Surrogate-model predictions

monoclinic HfO2 (space group P21/c), O on Hf's site next to Y on Hf's site
functional: ML-HSE06 hybrid DFT
binding energy E_b for O(Hf)⁺ + Y(Hf)⁻ -> (O(Hf)–Y(Hf))⁰ (positive if bound): 0.79 eV

w-AlN, complex formed by a manganese atom occupying an aluminum lattice site and a chromium interstitial defect
functional: ML-predicted HSE06 hybrid DFT
binding energy E_b for Mn(Al)⁻ + Crᵢ⁰ -> (Mn(Al)–Crᵢ)⁻ (positive if bound): 0.81 eV